Rough figures, taken from calculations and perturbed at random.

We report the approximate HSE06 + SOC VBO (CdTe − Hg₀.₄₃₇₅Cd₀.₅₆₂₅S₀.₃₇₅Te₀.₆₂₅) for the junction between CdTe and Hg₀.₄₃₇₅Cd₀.₅₆₂₅S₀.₃₇₅Te₀.₆₂₅ grown on CdTe(001) as about 0.19 eV.
Entry for GaP/In0.3125Ga0.6875As0.25P0.75 on GaP(001): approximate HSE06 + SOC VBO (GaP − In₀.₃₁₂₅Ga₀.₆₈₇₅As₀.₂₅P₀.₇₅) = -0.57 eV.
Within the approximate HSE06 + SOC approximation, the VBO (CdS − Hg₀.₄₃₇₅Zn₀.₅₆₂₅Se) for the junction between CdS and HgZnSe (Hg fraction 0.4375) grown on InP(001) takes the value -0.54 eV.
For the junction between InGaP (In fraction 0.625) and AlAs grown on In₀.₆₂₅Ga₀.₃₇₅P(001), the VBO (In₀.₆₂₅Ga₀.₃₇₅P − AlAs) at the approximate HSE06 + SOC level of theory is about 0.14 eV.
Entry for the junction between AlGaP (Al fraction 0.3125) and AlAsP (P fraction 0.5625) grown on GaP(001): approximate HSE06 + SOC VBO (Al₀.₃₁₂₅Ga₀.₆₈₇₅P − AlAs₀.₄₃₇₅P₀.₅₆₂₅) = about 0.1 eV.
For In0.8125Ga0.1875As0.5625P0.4375/In0.375Al0.625As on InP(001), approximate HSE06 + SOC gives the VBO (In₀.₈₁₂₅Ga₀.₁₈₇₅As₀.₅₆₂₅P₀.₄₃₇₅ − In₀.₃₇₅Al₀.₆₂₅As) as 0.26 eV.
With approximate dielectric-dependent hybrid + SOC, the VBO (KNbO₃ − BiInO₃) for the junction between KNbO₃ and BiInO₃ grown on KNbO₃(001) is about -0.82 eV.
In the approximate HSE06 + SOC description of the junction between GeSn (Sn fraction 0.0625) and ZnSe grown on Ge₀.₉₃₇₅Sn₀.₀₆₂₅(110), the VBO (Ge₀.₉₃₇₅Sn₀.₀₆₂₅ − ZnSe) is about 1.89 eV.
Property: VBO (Ge − Si); system: Ge/Si on Si0.5Ge0.5(001); approximate HSE06 + SOC value: 0.8 eV.
Within approximate HSE06 + SOC, the VBO (AlSb − Al₀.₁₂₅Ga₀.₈₇₅Sb) for the junction between AlSb and AlGaSb (Al fraction 0.125) grown on GaSb(001) comes to about -0.18 eV.
Density functional theory with approximate HSE06 + SOC puts the VBO (In₀.₁₈₇₅Ga₀.₈₁₂₅As − In₀.₈₇₅Ga₀.₁₂₅P) for In0.1875Ga0.8125As/In0.875Ga0.125P on InP(001) at about 0.4 eV.
Turning to the junction between In₀.₅Ga₀.₅As₀.₀₆₂₅Sb₀.₉₃₇₅ and In₀.₅₆₂₅Al₀.₃₇₅Ga₀.₀₆₂₅As grown on GaSb(001), the approximate HSE06 + SOC VBO (In₀.₅Ga₀.₅As₀.₀₆₂₅Sb₀.₉₃₇₅ − In₀.₅₆₂₅Al₀.₃₇₅Ga₀.₀₆₂₅As) amounts to about 0.67 eV.
Based on approximate dielectric-dependent hybrid + SOC, the VBO (β-Al₀.₅In₀.₅GaO₃ − β-Al₁.₂₅In₀.₅Ga₀.₂₅O₃) for β-Al0.5In0.5GaO3/β-Al1.25In0.5Ga0.25O3 on β-Al0.5In0.5GaO3(001) (remark: this method failed a lab check: barrier for holes) is estimated at about 0.30 eV.
Based on approximate HSE06 + SOC, the VBO (In₀.₀₆₂₅Ga₀.₉₃₇₅As₀.₀₆₂₅Sb₀.₉₃₇₅ − InAs) for the junction between In₀.₀₆₂₅Ga₀.₉₃₇₅As₀.₀₆₂₅Sb₀.₉₃₇₅ and InAs grown on GaSb(001) is estimated at about 0.66 eV.
For the junction between In₀.₄₃₇₅Ga₀.₅₆₂₅As₀.₇₅P₀.₂₅ and In₀.₁₈₇₅Al₀.₇₅Ga₀.₀₆₂₅As grown on InP(001), the approximate HSE06 + SOC VBO (In₀.₄₃₇₅Ga₀.₅₆₂₅As₀.₇₅P₀.₂₅ − In₀.₁₈₇₅Al₀.₇₅Ga₀.₀₆₂₅As) is about 0.3 eV.
Approximate HSE06 + SOC | the junction between AlGaN (Al fraction 0.9375) and AlGaN (Al fraction 0.5) grown on AlN(0001) (remark: this method failed a lab check: barrier for holes) | VBO (Al₀.₉₃₇₅Ga₀.₀₆₂₅N − Al₀.₅Ga₀.₅N) | -0.6 eV
